Estimates, from a fitted model

# ML-estimated fundamental band gap [eV]; ML-estimated volume per atom [Å³ per atom]; ML-estimated Debye characteristic temperature [K]; ML-estimated bulk modulus [GPa]
Ga0.32In1.68Se3: 1.9 28 190 35
CuNiC4N3.97O0.03: 2.6 16.6 250 38
SePdH9C3ClO: 3.1 11.2 230 13
GaAlAg2S4: 3.0 21 260 69
Eu0.59Ba0.41Cd2As2: 0.68 26 220 50
Al2Sb2Te8Rh2S3: 0.55 26 190 40
WO0.2S1.8 [#194]: 2.0 17.5 260 61
GaZn2NaO4: 3.6 12.6 410 100
Ga2AgSbS2: 1.3 24 240 60
Cd2Rb3Cl7 [#139]: 4.8 29 200 24
Rb2AgBi0.2Sb0.8F6: 3.6 19.0 210 38
Ga0.89Cr0.11Se: 1.7 24 230 45
RbNd0.9Y0.1P4O12: 7.4 13.9 400 51
Mo5V2Rb6O23: 2.7 17.5 250 30
Y0.9Dy0.1VO4: 3.7 13.4 460 130
In0.7Ga0.5As0.3P0.5: 1.0 24 270 60
K4In2S11: 2.6 26 220 21
Cr2Si4Pb3O14 [#150]: 3.1 13.0 400 90
K3HTe2O8: 3.6 15.1 300 43
Be0.01Zn0.99Se: 2.7 23 280 65
Zn2.1Cd0.9P2: 1.1 18.9 290 69
Ca3.42Nd0.58Bi3: 0.30 32 190 41
Bi2La3O9 [#2]: 2.2 15.0 330 120
Tl0.15K0.85H3C2S3: 2.7 16.9 210 11
Ti2CaSr3O8 [#164]: 3.7 13.4 500 130
La2.7Y0.3LuSe6: 1.3 26 230 67
Bi0.25Sb0.75SeI: 1.5 32 140 22
MnCa2O3: 3.7 12.9 560 120
Ba0.89Sr0.11MoO4: 4.4 16.3 300 57
Zn0.98Co0.02S: 3.6 19.8 340 77
CoS3Se: 1.3 18.4 320 48
WTi3Y2O12: 3.4 11.6 480 160